FeNiPtRh<sub>2</sub> [P2<sub>1</sub>/m] | ML-r2SCAN | plasma energy 3.76 eV
As<sub>16</sub>CoIn<sub>8</sub>Sn<sub>4</sub>Zn<sub>3</sub> (112) [I-4m2] | ML-r2SCAN+rVV10 | γ<sub>surf</sub> 0.81 J/m2